Rough figures, taken from calculations and perturbed at random

alpha-alumina (R3̄c, no. 167), Ca_Al–Y_Al pair / approximate hybrid DFT (HSE06) / E_bind ((Ca_Al-Y_Al)⁻ from Ca_Al⁻ + Y_Al⁰, positive means attraction) -0.03 eV
monoclinic HfO2 (P21/c), Ta on Hf's site next to Y on Hf's site / approximate hybrid DFT (HSE06) / E_bind ((Ta_Hf-Y_Hf)⁻ from Ta_Hf⁰ + Y_Hf⁻, positive means attraction) -0.12 eV